{"formula": "InZrTaO6", "sg": "P-31c, trigonal", "xc": "ML-r²SCAN", "hole mass (in the ab plane) [m_e]": 6.7}
{"formula": "Sr2FeSbO6", "sg": "P21/c, monoclinic", "case": "temp. 300 K", "xc": "ML-r2SCAN+U", "lattice thermal conductivity in 100 nm grains [W/(m K)]": 2.55}